Estimates only: a machine-learned model predicted what each named method would give, and no value below is a calculation or measurement. Some random noise has been added.

Result for Mo-terminated Mo2B(001) (CuAl2 type) coated with Sn(100), with C at 9.3 atoms per nm² at the boundary (remark: not checked against measurements), ML-estimated r2SCAN meta-GGA level, relaxed work of separation: 0.6 J/m².
Based on ML-estimated r2SCAN meta-GGA, the interface segregation energy for interstitial Zn placed at the ScGe-on-Si(110) interface (remark: an idealized interface) is estimated at -2.4 eV.
Note on a dopant-vacancy complex of composition TeZn2V in germanium (Ge): total binding energy (neutral cluster relative to all its separate neutral parts, positive if bound) with ML-estimated HSE06 hybrid DFT is 4.58 eV.
With ML-estimated r2SCAN meta-GGA, the dopant segregation energy for an interstitial Sc atom at the buried interface of YGa6 (relaxed from COD 1523759)-covered SiGe(001) (remark: an idealized interface) is -1.2 eV.
ML-estimated HSE06 hybrid DFT puts the binding energy (positive = bound) for neutral defects for the complex formed by a substitutional As dopant and an interstitial W atom in Si-I at about 0.4 eV.
As for Mo(110)/ZrC(110) (rock salt type) with 3.2 C atoms per square nanometre between film and substrate (remark: this method has passed no lab check, and failed one on pairs that react), the impurity-modified work of separation with ML-estimated r2SCAN+rVV10 comes out at about 3.8 J/m².
Checked the ML-estimated r2SCAN meta-GGA interface segregation energy (lowest-energy interface site minus semiconductor bulk site) for W on SiGe(001) with Zn on the Si sublattice at the interface (remark: an idealized interface) and got about -0.40 eV.
With exchange and correlation described by ML-estimated HSE06 hybrid DFT, the E_bind (neutral defects, > 0 is attractive) for the aluminum self-interstitial adjacent to oxygen-site tellurium in corundum (aluminium oxide) is -0.3 eV.
The relaxed separation energy per unit area obtained with ML-estimated r2SCAN+rVV10 for a layer of TiN(001) on a substrate of TaSi2(10-11) (C40 type) with B at an areal density of 7.2 nm^-2 sandwiched between them (remark: this method has passed no lab check, and failed one on pairs that react) is 1.7 J/m².
For reference, the ML-estimated r2SCAN+rVV10 interfacial work of separation for Au(001) on WB(112) (α-MoB type) with 5.2 atoms of O per square nanometre where the two meet (remark: this method has passed no lab check, and failed one on pairs that react) is 0.94 J/m².
In ML-estimated r2SCAN meta-GGA, the relaxed work of separation (cost per unit area of detaching the film, with the impurity on the more favourable face) associated with Co(0001) bonded to HfO2(111) (baddeleyite structure) with F at 14.4 atoms per nm² in between (remark: not checked against measurements) is 0.3 J/m².
The dopant segregation energy (best interface site relative to the semiconductor interior, negative if the interface is preferred) that ML-estimated r2SCAN meta-GGA assigns to one C atom in an interstitial position at the interface of a-Lu2O3 on Ge(001) (remark: an idealized interface; a learned potential made the glass) is -1.0 eV.
The ML-estimated r2SCAN+rVV10 value of the work of separation (relaxed separated slabs minus the joined interface, per unit area, with the impurity on its preferred side) for the W(110)/B-terminated Mo2B(001) (CuAl2 type) junction incorporating C impurities at 4.9e14 cm⁻² (remark: this method has passed no lab check, and failed one on pairs that react) is about 4.89 J/m².
For the binding energy Eb (> 0 is attractive) for neutral defects of a Ni–In defect pair (Ni_i–In_Ca) in CaF2 (#225), ML-estimated HSE06 hybrid DFT yields 1.2 eV.
ML-estimated HSE06 hybrid DFT predicts the binding energy Eb for neutral defects (isolated defects minus complex) for a defect pair of fluorine in an interstitial position and copper in an interstitial position in diamond cubic silicon to be about 0.6 eV.
Density functional theory with ML-estimated HSE06 hybrid DFT puts the E$_{bind}$ (positive if bound) for neutral pair from neutral constituents for a Bi–Cu defect pair (Bi$_{Si}$–Cu$_{Ge}$) in zinc blende Si$_{0.5}$Ge$_{0.5}$ (atomically ordered alloy) at 1.5 eV.
In the case of an extra Ag atom between lattice sites at the ScSi (CrB type)/Ge(001) interface (remark: an idealized interface), the bulk-to-interface transfer energy (dopant energy at the best interface site minus that in the semiconductor) from ML-estimated r2SCAN meta-GGA is about -2.4 eV.
